## O6PTb2 [Pnnm, #58]
ML-r2SCAN+U results
bulk modulus: 118 GPa

## Lu2O2Se [Immm, #71], temperature: 300
ML-r2SCAN+rVV10 results
mean κ_lat at room temperature with no phonon–isotope scattering (r2SCAN phonon BTE): 11.0 W/m·K

## Pb(111)/YAlO3(010)
ML-r2SCAN+rVV10 with HSE06 band edges results
n-SBH: 3.70 eV

## Al2O7SrV3 [P3121, #152], (10-12) slab, from the bulk band edges
ML-r2SCAN meta-GGA results
valence band maximum below the vacuum level: 3.40 eV

## Si26.5Al10.8B4.1O24.6N33.9 glass
ML-r2SCAN meta-GGA results
remark: a learned potential made the glass
static relative permittivity εr: 7.41

## Ta25.1Al3.4Ti2.8O59.1N9.6 glass
ML-r2SCAN meta-GGA results
remark: a learned potential made the glass
ΔEf: -2.59 eV atom⁻¹

## OsBe deposited on a-ZrO2
ML-r2SCAN meta-GGA results
remark: a learned potential made the glass
unrelaxed Wad: 3.29 J/m2

## ordered Hg0.5Mg0.5Te [C2/m, #12], (11-1) slab, from the bulk band edges
ML-HSE06 hybrid DFT results
valence band maximum below the vacuum level: 5.59 eV